Surrogate-model predictions

According to ML-estimated r2SCAN+rVV10, face-centered cubic Pd (110) grown on trigonal Pr₂O₂Se (011̄1) (remark: this method failed a lab check: work of separation) has a separation work of 1.78 J/m^2.

According to ML-estimated r2SCAN+rVV10, the NbO (110)/Ni (111) interface (remark: this method has passed no lab check, and failed one on pairs that react) has an ideal work of separation (W_sep) of 3.33 J/m^2.

According to ML-estimated r2SCAN+rVV10, hexagonal Cr₂AlC (0001) grown on cubic Ag₂O (100) (remark: this method failed a lab check: work of separation) has a separation work of 4.5 J/m^2.

According to ML-estimated r2SCAN+rVV10, B2 NdCd (110) grown on B1 MgO (100) (remark: this method failed a lab check: work of separation) has a separation work of 0.73 J/m^2.

According to ML-estimated r2SCAN+rVV10, Pnma SnS(100) on R-3m KTbS2(10-14) has a separation work of 0.5 J/m^2.

At the ML-estimated r2SCAN+rVV10 level, hexagonal NbB₂ (112̄0) grown on tetragonal Cr₅B₃ (001) shows a separation work of 5.16 J/m^2.

At the ML-estimated r2SCAN+rVV10 level, hexagonal MoSe₂ (0001) grown on orthorhombic CsO (010) shows a separation work of 0.42 J/m^2.

According to ML-estimated r2SCAN+rVV10, hexagonal La (0001) grown on t-HfO₂ (101) (remark: this method failed a lab check: work of separation) has a separation work of 1.76 J/m^2.

According to ML-estimated r2SCAN+rVV10, monoclinic SrBi₂O₄ (100) grown on cubic BP (100) has a separation work of 0.86 J/m^2.

According to ML-estimated r2SCAN+rVV10, hexagonal YSi₂ (101̄0) grown on trigonal TiS₂ (0001) (remark: this method failed a lab check: work of separation) has a separation work of 0.57 J/m^2.

According to ML-estimated r2SCAN+rVV10, trigonal Ti₂O (0001) grown on orthorhombic antiperovskite Ba₃GeO (010) (remark: this method failed a lab check: work of separation) has a separation work of 1.47 J/m^2.

According to ML-estimated r2SCAN+rVV10, hexagonal AlN (101̄0) grown on orthorhombic PbBr₂ (101) has a separation work of 1.06 J/m^2.